Surrogate-model predictions

P4/mmm CuAu(110) on Pm-3m LaPd3(111); ML-estimated r2SCAN+rVV10; work of separation (WoS): 2.68 J/m²
Ce(001) on a wurtzite-type AlN(112̄0) substrate; ML-estimated r2SCAN+rVV10 (remark: this method failed its lab check); interfacial cleavage energy: 2.17 J/m²
R-3m SnSb2Te4(0001) on Pnma Cd2GeAs4(100); ML-estimated r2SCAN+rVV10; work of separation (WoS): 0.39 J/m²
cubic LaMg₂(111) grown on orthorhombic Mo₂C(101); ML-estimated r2SCAN+rVV10; work of separation (WoS): 3.13 J/m²
Cu₃Au(111) on an Al-terminated γ-LiAlO2-type LiAlO₂(101) substrate; ML-estimated r2SCAN+rVV10 (remark: this method failed a lab check: a work of adhesion's change between two substrates); interfacial cleavage energy: 1.15 J/m²
tetragonal TiAl₃(112) grown on hexagonal NiAs(101̄0); ML-estimated r2SCAN+rVV10; work of separation (WoS): 2.21 J/m²
tetragonal VNi₃(112) grown on tetragonal Zr₂Si(101); ML-estimated r2SCAN+rVV10; work of separation (WoS): 4.05 J/m²
3C-Ag(110) grown on rhombohedral Sb₂Te₂Se(0001); ML-estimated r2SCAN+rVV10 (remark: this method failed a lab check: work of separation); work of separation (WoS): 0.79 J/m²